| Crystal | Space group | System | Functional | Remark | Result |
|---|---|---|---|---|---|
| Na4Ca6Th9Te2O30 | P21 | - | ML-r²SCAN | without LO-TO splitting | highest zone-center phonon 689 cm-1 |
| orthorhombic Y3Ge4(001)/vacancy-ordered double perovskite cesium zirconium chloride (110) | - | - | ML-r²SCAN+rVV10 | this method failed a lab check | work of separation 0.56 J/m² |
| niobium dihydride contact to Ga2AsSb(110) | - | - | ML-r²SCAN | - | interface energy 1.01 J/m² |
| amorphous SiO2/HfO2 with a mixed-oxide dipole layer (75% Ta, 25% Tc) | - | - | ML-r²SCAN | a learned potential made the glass; this method failed a lab check; the HfO2 is largely crystalline | threshold shift -0.316 V |
| C6H12CdN8O4 | P-1 | - | ML-r²SCAN+rVV10 | - | shear modulus 7.8 GPa |
| amorphous 68.2ZnO·11.7Bi2O3·20.1ZrO2 | - | - | ML-r²SCAN | a learned potential made the glass | static dielectric constant 19.2 |
| Cs2NaUCl6 | Fm-3m | - | ML-r²SCAN+U | without LO-TO splitting | highest zone-center phonon 273 cm-1 |
| Sr7MnTaW7O32 | P1 | - | ML-HSE06, on the structure from r²SCAN+U | - | electronic permittivity 3.51 |
| Ag8Ga7BO16 | C2/m | - | ML-HSE | - | predicted band gap 1.97 eV |
| D03 triiron silicide | - | one iron and one silicon atom with their lattice sites swapped, charge: 0 | ML-r²SCAN | - | energy to exchange two nearby atoms 0.40 eV |
| Li2ScHfN3 | P21/m | Hf_{N} | ML-DD-RSH-CAM | further charges may be stable | transition level above valence band (0/-1) 2.16 eV |
| Ba3YIr2Te9 | P63/mmc | Ir and Y on each other's sites, charge: 0 | ML-r²SCAN | - | energy to exchange two nearby atoms 2.19 eV |
| LaGa | Cmcm | - | ML-r²SCAN | - | resistivity at 300 K 78 μΩ cm |
| strontium hafnate/lanthanum scandate (substrate: SrTiO3(001)) | - | - | an ML model of a dielectric-dependent hybrid+SOC | this method failed a lab check | hole barrier from the first layer into the second -0.54 eV |
| cubic gallium antimonide (110)/cubic cesium hexachlorostannate (111) | - | - | ML-r²SCAN+rVV10 | this method failed a lab check | work of separation 0.16 J/m² |
| ScAs3Se6 | C2/c | Sc on Se's site, in the growth that favours it most | ML-r²SCAN+rVV10 with HSE06 band edges | further charges may be stable | formation energy with Fermi level in mid gap 2.48 eV |
| Na3Li3Sc4O9 | Cm | (211) surface | ML-r²SCAN | - | surface energy 0.99 J/m2 |
| Ag5Au4Zn2 | P2/m | (100) slab | ML-r²SCAN | - | work function 4.47 eV |
| film of cadmium(0001) on C-terminated tungsten carbide-structured tungsten carbide (0001) | - | - | ML-r²SCAN+rVV10 | this method failed a lab check | work of separation 2.15 J/m² |
| KTl3Pb4O6 | I213 | - | ML-r²SCAN | without LO-TO splitting | highest zone-center phonon 534 cm-1 |
| Sr7H12I2 | P-6 | - | ML-r²SCAN | - | predicted band gap 4.06 eV |
| CaBi2 contact to InGaP2(001) | - | - | ML-r²SCAN | - | interface energy -0.25 J/m² |
| film of hafnium(0001) on ilmenite-structured zinc metatitanate (10−14) | - | - | ML-r²SCAN+rVV10 with HSE06 band edges | - | electron barrier 0.83 eV |
| TiAl(101) on LaScO3(010) (orthorhombic perovskite structure) | - | - | ML-r²SCAN+rVV10 with HSE06 band edges | - | electron barrier 2.10 eV |